To the reader: each result here is what a machine-learned model estimates the named functional would give, not a calculation or measurement. Some random noise has been added.

Checked the surrogate HSE06 Eb for neutral defects (energy cost of separating the pair) for a vacancy–beryllium defect pair (V_As–Be_Ga) in CuAu-I ordered In0.5Ga0.5As (P-4m2, ordered mixed crystal) and got 1.6 eV.
With surrogate HSE06, the binding energy (positive if they attract) (between neutral defects) for the fluorine–carbon complex (F_{i}–C_{O}) in hexagonal lanthanum sesquioxide (P-3m1) is 0.45 eV.
This section concerns Sb on S's site next to interstitial W in 2H-WS2 (P63/mmc), whose binding energy (positive if they attract) (between neutral defects) in surrogate HSE06 is about 2.9 eV.
System: the Sr (fcc)/Ge (111) heterointerface hosting an interstitial O atom (remark: an idealized interface); functional: surrogate r²SCAN; interfacial segregation energy (energy at the preferred interface site, taking the semiconductor interior as zero): -3.4 eV.
With the surrogate r²SCAN+rVV10 functional, the interfacial work of separation (both surfaces relaxed, impurity retained by the one that binds it more strongly) for the interface between Ir (111) and Pt-terminated PtCoO2 (0001) containing 10.4 Al atoms per square nanometre (remark: this method has passed no lab check, and failed one on pairs that react) works out to 5.6 J/m2.
In the case of N at a site normally held by Si at the plane of contact between a-Y2Zr2O7 and Si3Ge (001) (remark: an idealized interface; a learned potential made the glass), the segregation energy (final minus initial energy as the dopant leaves the semiconductor interior for the best interface site) from surrogate r²SCAN is -1.9 eV.
